## Na2 O3 Pb1 (112) surface [C2/m]
ML-r²SCAN results
ionization energy: 5.44 eV

## O4 S1 Sr1 (011) surface [P21/c]
ML-r²SCAN results
ionization energy: 7.36 eV

## AgCuZnSiTe4 [Pc], (101) surface
ML-r²SCAN results
ionization energy: 5.07 eV

## Hf2 S5 (311) surface [Pmma]
ML-r²SCAN+rVV10 results
ionization energy: 5.85 eV

## Ag1 Cd2 Ga1 Se4 (101) surface [I-42m]
ML-r²SCAN+rVV10 results
ionization energy: 5.74 eV

## Al1 Cr1 S3 (120) surface [Pnma]
ML-r²SCAN results
ionization energy: 6.11 eV

## As1 In2 Li1 Se1 Te1 (21-2) surface [P-1]
ML-r²SCAN+rVV10 results
ionization energy: 5.55 eV

## Fe2 O6 Sc1 Sn1 (100) surface [P1]
ML-r²SCAN+U+rVV10 results
ionization energy: 4.86 eV

## Cu1 Pr1 Se2 (100) surface [P21/c]
ML-r²SCAN results
remark: 4f levels left out
ionization energy: 5.22 eV

## Fe1 La3 Te6 (110) surface [Cmc21]
ML-r²SCAN+rVV10 results
ionization energy: 4.76 eV

## Co3 O6 Y1 (001) surface [P21/c]
ML-r²SCAN results
ionization energy: 3.37 eV

## Au1 Bi1 Cl6 (001) surface [Cm]
ML-r²SCAN+rVV10 results
ionization energy: 7.90 eV

## K3SbO3 [P213], (110) surface
ML-r²SCAN+rVV10 results
ionization energy: 3.92 eV

## Ba12 Mo1 O24 Sn5 (001) surface [P-1]
ML-r²SCAN results
ionization energy: 1.76 eV

## Au1 K1 Na2 O2 (100) surface [C2/c]
ML-r²SCAN results
ionization energy: 2.77 eV

## Hg1 Te1 (010) surface [Pnnm]
ML-GGA-PBEsol results
ionization energy: 5.09 eV

## SnF2 [C2/c], (100) surface
ML-r²SCAN+rVV10 results
ionization energy: 5.73 eV

## Ca4 Cd1 O5 (001) surface [I4/m]
ML-r²SCAN results
ionization energy: 4.35 eV

## B1 C1 Nd1 S1 (021) surface [Cmce]
ML-r²SCAN+rVV10 results
remark: 4f levels left out
ionization energy: 4.81 eV

## In1 S3 Sc1 (121) surface [Pnma]
ML-r²SCAN results
ionization energy: 6.45 eV

## Mg1 Se3 V2 (10-10) surface [P63/mmc]
ML-r²SCAN+rVV10 results
ionization energy: 4.78 eV

## Cs1 P2 Si3 (021) surface [Cmc21]
ML-r²SCAN+rVV10 results
ionization energy: 3.29 eV

## ordered MgSe0.5S0.5 (110) surface [I-42d]
ML-r²SCAN+rVV10 results
ionization energy: 6.54 eV

## Au1 F6 In1 (100) surface [Fm-3m]
ML-r²SCAN results
ionization energy: 9.01 eV

## B8 Nb7 O32 Pa1 (112) surface [I-42m]
ML-r²SCAN+rVV10 results
ionization energy: 7.69 eV

## CaCdF4 [I41/a], (112) surface
ML-r²SCAN results
ionization energy: 8.47 eV

## Cr1 Ho1 O6 Te1 (10-12) surface [P-31c]
ML-r²SCAN+U+rVV10 results
remark: 4f levels left out
ionization energy: 5.52 eV

## C5H8LiNO4 (1-11) surface [P1]
ML-r²SCAN results
ionization energy: 6.12 eV

## C20H20AgF6N4Sb [I-4], (102) surface
ML-r²SCAN+U+rVV10 results
ionization energy: 5.74 eV

## Ba9As2Se6 [Cmcm], (011) surface
ML-r²SCAN+rVV10 results
ionization energy: 3.04 eV

## Li2LaInO5 [P-1], (1-10) surface
ML-r²SCAN results
ionization energy: 4.89 eV

## F5 Fe1 Sr1 (001) surface [C2/c]
ML-r²SCAN results
ionization energy: 7.49 eV